Estimated by a model fitted to DFT

ML-estimated r²SCAN+rVV10 predicts that P6$_3$/mmc Pt$_2$Si$_3$ (0001) on Pbcn W$_2$C (101) has an ideal work of separation (W$_{sep}$) of 4.07 J m⁻². ML-estimated r²SCAN+rVV10 predicts that P2$_1$3 OsSi (100) on P$\bar{3}$m1 Sm$_2$O$_2$S (0001) has an ideal work of separation (W$_{sep}$) of 1.97 J m⁻². ML-estimated r²SCAN+rVV10 predicts that P4/mmm BaNb$_7$O$_9$ (001) on P6/mmm CoSn (10$\bar{1}$0) has an ideal work of separation (W$_{sep}$) of 1.26 J m⁻². ML-estimated r²SCAN+rVV10 predicts that Fm$\bar{3}$m Au (110) on Fm$\bar{3}$m TaC (100) has an ideal work of separation (W$_{sep}$) of 1.83 J m⁻².